Neural-network predictions for possibly hypothetical materials (not simulated directly).

Crystal; Symmetry; Theory; Product of resistivity and electron mean free path along the most favourable axis [×10⁻¹⁶ Ω m²]
monoclinic Al2GeMo3Si3; C2; ML-r²SCAN; 16.0
tetragonal Al4Au3CuY2; P-4m2; ML-r²SCAN; 10.8
Sn10SbPb4O7; Cmcm; ML-r2SCAN+rVV10; 27.8
rhombohedral AlMg4S5; R3m; ML-r2SCAN+rVV10; 52.5
monoclinic AlSi4Y4; C2/m; ML-r²SCAN; 19.8
hexagonal BiGaP2Zr4; P-6m2; ML-r²SCAN; 23.7
orthorhombic N2Sn2Sr5; Cmce; ML-r2SCAN+rVV10; 28.7
monoclinic Mn7Ni4Ta3V; C2/m; ML-r²SCAN; 19.7
hexagonal Al15Ir5Ni6Pd4V15; P-62m; ML-r²SCAN; 21.4
monoclinic AlLaMg3; P21/m; ML-r²SCAN; 21.6
tetragonal Ni3RuY4; P4/mmm; ML-r²SCAN; 11.6
tetragonal AlCoLaNa2; I4mm; ML-r²SCAN; 22.5